Machine-learning estimates for real and hypothetical materials (not calculations)

| crystal | space group | functional | r2SCAN E<sub>g</sub> w/o SOC [eV] |
|---|---|---|---|
| Hf<sub>6</sub>SrCsN<sub>9</sub> | P312 | ML-r2SCAN meta-GGA | 1.7 |
| O<sub>16</sub>H<sub>40</sub>As<sub>2</sub>N<sub>2</sub>Se<sub>6</sub> | P-1 | ML-r2SCAN meta-GGA | 2.4 |
| ordered Rb<sub>2.5</sub>Cs<sub>0.5</sub>Bi | P-6m2 | ML-r2SCAN meta-GGA | 0.2 |
| Ga<sub>6</sub>Ca<sub>2</sub>SrCl<sub>16</sub>F<sub>8</sub> | C2/m | ML-r2SCAN meta-GGA | 4.8 |
| sodium gallium amide | P4/n | ML-r2SCAN meta-GGA | 3.8 |
| In<sub>2</sub>Ge<sub>2</sub>TeSe | R3m | ML-r2SCAN meta-GGA | 0.3 |
| BaAs<sub>2</sub>O<sub>4</sub> | Pnnm | ML-r2SCAN meta-GGA | 3.8 |
| BaSb<sub>2</sub>O<sub>4</sub> | C2/m | ML-r2SCAN meta-GGA | 3.4 |
| Ag<sub>2</sub>TeS<sub>6</sub> | P-1 | ML-r2SCAN meta-GGA | 0.9 |
| C<sub>18</sub>H<sub>16</sub>P<sub>2</sub> | P-1 | ML-r2SCAN meta-GGA | 3.7 |
| LaK<sub>2</sub>CsF<sub>6</sub> | C2/m | ML-r2SCAN meta-GGA | 6.6 |
| SiSF | C2/m | ML-r2SCAN meta-GGA | 3.2 |
| PaFrAs<sub>2</sub> | R-3m | ML-r2SCAN meta-GGA | 1.3 |
| ScHgIO<sub>6</sub> | P-31c | ML-r2SCAN meta-GGA | 1.5 |
| NpRb<sub>3</sub>Cs<sub>3</sub>P<sub>3</sub>O<sub>14</sub> | P1 | ML-r2SCAN meta-GGA | 1.4 |
| Hg<sub>2</sub>Ga<sub>3</sub>Te<sub>2</sub>S<sub>3</sub> | R3m | ML-r2SCAN meta-GGA | 0.5 |